# Approximate values from a learned model for known or invented materials

Crystal  Space group  Functional  L* (CIELAB colour)
Mg₂Ir₂Ge  C2/c, no. 15  ML-r2SCAN  73.6
TaVPdGa  F-43m, no. 216  ML-r2SCAN  77.5